Approximate values from a learned model for materials that may not exist.

| Formula | Functional | Remark | Density [g/cm³] |
|---|---|---|---|
| amorphous Hf61In23Y16 oxide | ML-r2SCAN+rVV10 | a learned potential made the glass | 8.24 |
| amorphous Hf16Se63Te21 | ML-r2SCAN+rVV10 | a learned potential made the glass | 5.80 |
| amorphous 52SrO-48HfO2 (mol%) | ML-r2SCAN+rVV10 | a learned potential made the glass | 6.64 |
| amorphous 64.2TiO2-28.9SiO2-7Al2O3 (mol%) | ML-r2SCAN+rVV10 | a learned potential made the glass | 3.26 |
| amorphous Y70Zr21Al9 | ML-r²SCAN | a learned potential made the glass | 4.78 |
| amorphous 38.8Ta2O5-47.5SiO2-5Al2O3-8.6ZrO2 (mol%) | ML-r2SCAN+rVV10 | a learned potential made the glass | 5.41 |
| amorphous Ge0.74Al0.26O0.169N1.134 | ML-r2SCAN+rVV10 | a learned potential made the glass | 4.45 |
| amorphous Fe7Te93 | ML-r2SCAN+rVV10 | a learned potential made the glass | 5.72 |
| amorphous Sn50Zr36Si14 oxide | ML-r2SCAN+rVV10 | a learned potential made the glass | 5.57 |
| amorphous P70B24C6 | ML-r²SCAN | a learned potential made the glass | 3.63 |
| amorphous Al0.62W0.21Si0.17O1.734N0.111 | ML-r2SCAN+rVV10 | a learned potential made the glass | 4.05 |
| amorphous Se59Ca32Y9 oxynitride with 45% N | ML-r2SCAN+rVV10 | a learned potential made the glass | 4.05 |
| amorphous Ge7Te93 | ML-r2SCAN+rVV10 | a learned potential made the glass | 5.66 |
| amorphous 39.2B2O3-46.2TiO2-14.6Y2O3 (mol%) | ML-r2SCAN+rVV10 | a learned potential made the glass | 3.42 |
| amorphous Ca78Co22 | ML-r²SCAN | a learned potential made the glass | 2.15 |
| amorphous Co52Ca37C11 | ML-r²SCAN | a learned potential made the glass | 4.15 |
| amorphous 53.3SnO2-21.2In2O3-25.5GeO2 (mol%) | ML-r2SCAN+rVV10 | a learned potential made the glass | 6.28 |
| amorphous Te54Y39B7 oxide | ML-r2SCAN+rVV10 | a learned potential made the glass | 5.23 |
| amorphous Si0.71Al0.29O0.443N0.941 | ML-r2SCAN+rVV10 | a learned potential made the glass | 2.97 |
| amorphous 72SiO2-28ZrO2 (mol%) | ML-r2SCAN+rVV10 | a learned potential made the glass | 2.98 |
| amorphous Al57B25P18 oxynitride with 39% N | ML-r2SCAN+rVV10 | a learned potential made the glass | 2.83 |
| amorphous Hf93Al7 oxynitride with 11% N | ML-r2SCAN+rVV10 | a learned potential made the glass | 9.35 |
| amorphous 43.9Al2O3-47.5SiO2-8.6SrO (mol%) | ML-r2SCAN+rVV10 | a learned potential made the glass | 2.90 |
| amorphous La20Ag41Se39 | ML-r2SCAN+rVV10 | a learned potential made the glass | 6.94 |
| amorphous Sn68Ga19Ag13 oxide | ML-r2SCAN+rVV10 | a learned potential made the glass | 6.51 |
| amorphous S46Mg33Sn16Ta5 oxide | ML-r2SCAN+rVV10 | a learned potential made the glass | 3.79 |
| amorphous 84In2O3-11.3SnO2-4.7Al2O3 (mol%) | ML-r2SCAN+rVV10 | a learned potential made the glass | 6.73 |
| amorphous Si50Na50 oxynitride with 57% N | ML-r2SCAN+rVV10 | a learned potential made the glass | 2.73 |
| amorphous Sb15Te62Na23 | ML-r2SCAN+rVV10 | a learned potential made the glass | 5.33 |
| amorphous Co44B46Zr10 | ML-r²SCAN | a learned potential made the glass | 7.21 |
| amorphous Ge9Si91 | ML-r2SCAN+rVV10 | a learned potential made the glass | 3.83 |
| amorphous As17P6Se77 | ML-r2SCAN+rVV10 | a learned potential made the glass | 4.20 |